Values estimated by a neural network for possibly hypothetical materials (not simulated directly).

When P on Si's site in Si in P63/mmc (in the growth that favours it most) is calculated with ML-r2SCAN with HSE06 band edges (remark: further charges may be stable), the E_f(q = -1, EF = E_VBM) is 2.45 eV.
When Ti-site Mn in double perovskite lanthanum zinc titanate (growth conditions giving the lowest defect formation energy) is calculated with ML-r2SCAN with HSE06 band edges (remark: further charges may be stable), the E_f(q = -1, EF = E_VBM) is 2.90 eV.
When an interstitial H atom in barium yttrium oxide in Fd-3m (growth conditions giving the lowest defect formation energy) is calculated with ML-r2SCAN with HSE06 band edges (remark: further charges may be stable), the E_f(q = -1, EF = E_VBM) is 5.30 eV.
We ran ML-r2SCAN with HSE06 band edges on a Pb-on-Ge antisite in Pb5GeSi4O15 in P-1 (growth conditions giving the lowest defect formation energy) (remark: further charges may be stable) and found that its E_f(q = -1, EF = E_VBM) is 3.96 eV.
We ran ML-r2SCAN+rVV10 with HSE06 band edges on C on P's site in GeP2 in Pbam (in the growth that favours it most) (remark: further charges may be stable) and found that its E_f(q = -1, EF = E_VBM) is 3.04 eV.
When Se-site O in CdZn3Se4 in P-4m2 (growth conditions giving the lowest defect formation energy) is calculated with ML-r2SCAN+rVV10 with HSE06 band edges (remark: further charges may be stable), the E_f(q = -1, EF = E_VBM) is 3.39 eV.
We ran ML-r2SCAN with HSE06 band edges on a S self-interstitial in Li3VS4 in P-43m (growth conditions giving the lowest defect formation energy) (remark: further charges may be stable) and found that its E_f(q = -1, EF = E_VBM) is 4.11 eV.
We ran ML-r2SCAN+rVV10 with HSE06 band edges on Se-site N in MgZnSe2 in Cm (growth conditions giving the lowest defect formation energy) (remark: further charges may be stable) and found that its E_f(q = -1, EF = E_VBM) is 3.04 eV.
When O-site C in NaTaAl2O6 in Pmn21 (growth conditions giving the lowest defect formation energy) is calculated with ML-r2SCAN with HSE06 band edges (remark: further charges may be stable), the E_f(q = -1, EF = E_VBM) is 7.66 eV.
When Sm on Mg's site in MgSiO3 in C2/c (in the growth that favours it most) is calculated with ML-r2SCAN with HSE06 band edges (remark: further charges may be stable), the E_f(q = -1, EF = E_VBM) is 9.57 eV.
When Al on Si's site in SiO2 in P42/mnm (in the growth that favours it most) is calculated with ML-r2SCAN with HSE06 band edges (remark: further charges may be stable), the E_f(q = -1, EF = E_VBM) is 2.78 eV.
We ran ML-r2SCAN with HSE06 band edges on a missing Ce atom in CeSn3O8 in C2/c (growth conditions giving the lowest defect formation energy) (remark: further charges may be stable) and found that its E_f(q = -1, EF = E_VBM) is 9.53 eV.
We ran ML-r2SCAN with HSE06 band edges on Si-site In in Fe2TiSi in Fm-3m (growth conditions giving the lowest defect formation energy) (remark: further charges may be stable) and found that its E_f(q = -1, EF = E_VBM) is 2.62 eV.
When interstitial H in CdGaPS in R3m (in the growth that favours it most) is calculated with ML-r2SCAN with HSE06 band edges (remark: further charges may be stable), the E_f(q = -1, EF = E_VBM) is 3.71 eV.
We ran ML-r2SCAN+rVV10 with HSE06 band edges on Se-site F in W3Te2Se4 in P-6m2 (growth conditions giving the lowest defect formation energy) (remark: further charges may be stable) and found that its E_f(q = -1, EF = E_VBM) is 3.26 eV.
When an interstitial H atom in In2AsP in P-4m2 (growth conditions giving the lowest defect formation energy) is calculated with ML-r2SCAN+rVV10 with HSE06 band edges (remark: further charges may be stable), the E_f(q = -1, EF = E_VBM) is 3.03 eV.
We ran ML-r2SCAN with HSE06 band edges on Se-site N in Dy2OSe2 in P21/c (growth conditions giving the lowest defect formation energy) (remark: further charges may be stable) and found that its E_f(q = -1, EF = E_VBM) is 3.37 eV.
We ran ML-r2SCAN with HSE06 band edges on Cd-site Hg in Be2Zn3Cd3Se8 in P-1 (growth conditions giving the lowest defect formation energy) (remark: further charges may be stable) and found that its E_f(q = -1, EF = E_VBM) is 2.93 eV.
We ran ML-r2SCAN with HSE06 band edges on a missing F atom in YNiF5 in C2/c (growth conditions giving the lowest defect formation energy) (remark: further charges may be stable) and found that its E_f(q = -1, EF = E_VBM) is 7.30 eV.
When Se-site N in Sr7Cu16CdSi8Se32 in C2 (growth conditions giving the lowest defect formation energy) is calculated with ML-r2SCAN+rVV10 with HSE06 band edges (remark: further charges may be stable), the E_f(q = -1, EF = E_VBM) is 3.13 eV.
When an interstitial H atom in HgCd2Se2S in Cmc21 (growth conditions giving the lowest defect formation energy) is calculated with ML-r2SCAN+rVV10 with HSE06 band edges (remark: further charges may be stable), the E_f(q = -1, EF = E_VBM) is 3.36 eV.
We ran ML-r2SCAN+rVV10 with HSE06 band edges on an interstitial H atom in Bi2S6O21 in P-1 (growth conditions giving the lowest defect formation energy) (remark: further charges may be stable) and found that its E_f(q = -1, EF = E_VBM) is 4.37 eV.
When Hg-site Li in Hg2ZnS3 in Cmc21 (growth conditions giving the lowest defect formation energy) is calculated with ML-r2SCAN with HSE06 band edges (remark: further charges may be stable), the E_f(q = -1, EF = E_VBM) is 0.86 eV.
When Al vacancy in BaAl(BO3)F2 in P-62c (in the growth that favours it most) is calculated with ML-r2SCAN with HSE06 band edges (remark: further charges may be stable), the E_f(q = -1, EF = E_VBM) is 8.24 eV.
We ran ML-r2SCAN with HSE06 band edges on S-site Br in MgZnSeS in P3m1 (growth conditions giving the lowest defect formation energy) (remark: further charges may be stable) and found that its E_f(q = -1, EF = E_VBM) is 4.85 eV.
When As-site O in CaAs in P-62m (growth conditions giving the lowest defect formation energy) is calculated with ML-r2SCAN+rVV10 with HSE06 band edges (remark: further charges may be stable), the E_f(q = -1, EF = E_VBM) is 1.85 eV.
We ran ML-r2SCAN with HSE06 band edges on a missing Bi atom in BaBi6V4O20 in P-1 (growth conditions giving the lowest defect formation energy) (remark: further charges may be stable) and found that its E_f(q = -1, EF = E_VBM) is 5.46 eV.
When Sb-site C in Hf2Pd2AlSb in I-42d (growth conditions giving the lowest defect formation energy) is calculated with ML-r2SCAN with HSE06 band edges (remark: further charges may be stable), the E_f(q = -1, EF = E_VBM) is 6.37 eV.
We ran ML-r2SCAN+rVV10 with HSE06 band edges on a missing Cu atom in CaDyCuTeSe2 in Cmcm (growth conditions giving the lowest defect formation energy) (remark: further charges may be stable) and found that its E_f(q = -1, EF = E_VBM) is 0.96 eV.
When S-site P in CsTmS2 in R-3m (growth conditions giving the lowest defect formation energy) is calculated with ML-r2SCAN+rVV10 with HSE06 band edges (remark: further charges may be stable), the E_f(q = -1, EF = E_VBM) is 2.98 eV.
We ran ML-r2SCAN with HSE06 band edges on P on Si's site in CaFeSiO4F in C2/c (in the growth that favours it most) (remark: further charges may be stable) and found that its E_f(q = -1, EF = E_VBM) is 5.48 eV.
We ran ML-r2SCAN with HSE06 band edges on S-site P in tin monosulfide in P3m1 (growth conditions giving the lowest defect formation energy) (remark: further charges may be stable) and found that its E_f(q = -1, EF = E_VBM) is 1.01 eV.